crystal	symmetry	case	method	remark	result
K3Cu2GaO6	C2/m	(10-1) surface	ML-DFT-r2SCAN	-	E_vac − E_VBM 4.0 eV
Co4Sn6O19	I23	-	ML-DFT-r2SCAN	-	E_f -1.5 eV atom⁻¹
CaTiCr4P4	I222	neutral P vacancy, P-rich	ML-DFT-r2SCAN	-	E_f 3.1 eV
Bi2O2Se	I4/mmm	(105) surface, from the bulk band edges	ML-DFT-r2SCAN	-	E_vac − E_VBM 5.0 eV
tetragonal SrNb4O6 (001)/cubic GeTe (100) interface, coincidence cell 3	-	-	ML-r2SCAN+rVV10 with HSE06 band edges	this method failed a lab check	Schottky barrier height for electrons -0.1 eV
AlSb/In0.3125Ga0.6875As0.4375P0.5625 interface (substrate: GaAs(001))	-	-	ML-HSE06 + spin-orbit coupling	this method failed a lab check	barrier height for electrons going from AlSb to In0.3125Ga0.6875As0.4375P0.5625 0.1 eV
SnRhAl	Pnma	-	ML-DFT-r2SCAN	-	E_f -0.6 eV atom⁻¹
P3221 SiO2(10-10) on I4/mmm CaO2(001)	-	-	ML-r2SCAN+rVV10 with HSE06 band edges	-	barrier height for holes going from SiO2 to CaO2 -1.6 eV
Y3Zn2Cu	P-3m1	(0001) surface	ML-DFT-r2SCAN	-	Ead of F using r²SCAN -3.1 eV
MnNi	P4/mmm	(101) surface	ML-RPBE	-	RPBE adsorption energy of C 2.4 eV
K8Y2Cr7AgS18	R-3m	-	ML-r2SCAN and HSE06	-	electronic dielectric constant 5.7
LiCu2S2	P-3m1	(01-12) surface	ML-DFT-r2SCAN	-	WF 5.3 eV